In place of calculations or measurements, all entries below give a machine-learned model's estimate of what the named method would yield. Some random noise has been added.

Q: What is the ML-estimated r²SCAN segregation energy (dopant energy at the best interface site minus that inside the semiconductor) for Co at an interstitial site at the junction of W (bcc) and Ge(111) (remark: an idealized interface)? A: -2.60 eV.
For the segregation energy (dopant energy at the best interface site minus that inside the semiconductor) for the ScNi2Ga (relaxed from COD 1523490)/Si(110) heterointerface hosting an extra vanadium atom between lattice sites (remark: an idealized interface), the ML-estimated r²SCAN value is about -2.09 eV.
Within ML-estimated HSE06, the neutral-interstitial binding energy for the dopant-decorated vacancy B2V in diamond-cubic Ge (Fd-3m) with a single Zr interstitial attached comes to 4.64 eV.
The short answer is that the ML-estimated HSE06 complex binding energy (positive = bound) for neutral pair from neutral constituents for an Al_Ga-W_i pair in 3C-GaP is 0.7 eV.
In this work, the relaxed work of separation for the Os(0001)/B-ended ScB2(0001) stack with 11.7 N atoms per square nanometre between the layers (remark: this method has passed no lab check, and failed one on pairs that react) at the ML-estimated r2SCAN+rVV10 level is about 1.69 J/m^2.
Note on a Hf_i-Cl_i pair in silicon-I: binding energy E_b for neutral defects (positive means attraction) with ML-estimated HSE06 is 0.8 eV.
Using ML-estimated r²SCAN, we find that the relaxed separation work for an overlayer of Ir(111) on baddeleyite-type ZrO2(-111) with N impurities at 2.3e14 cm⁻² at the buried interface (remark: not checked against measurements) is 0.79 J/m^2.
Density functional theory with ML-estimated r²SCAN puts the interfacial segregation energy for the Ta5Si3 (relaxed from COD 1528331)/Ge(100) interface with B occupying one Ge site (remark: an idealized interface) at about -1.2 eV.
When the barium-bromine pair (Ba_{Ge}–Br_{O}) in α-quartz GeO2 (P3_121) is treated with ML-estimated HSE06, the binding energy (positive if they attract) (between neutral defects) is 5.3 eV.
In the case of a layer of Tl(0001) on a substrate of MgB2(10-11) with B impurities at 8.7e14 cm⁻² sandwiched between them (remark: not checked against measurements), the work of separation after relaxation from ML-estimated r²SCAN is 0.78 J/m^2.
For a substitutional vanadium impurity at the indium site complexed with oxygen at an interstitial site in zinc-blende InP (F-43m), the E_bind (positive means attraction) for neutral defects at the ML-estimated HSE06 level of theory is 1.4 eV.
For the H-Mo pair (H_As–Mo_i) in CuAu-I ordered InGaAs2 (P-4m2, modeled as an ordered alloy), ML-estimated HSE06 gives the binding energy (positive if they attract) (between neutral defects) as about 1.7 eV.
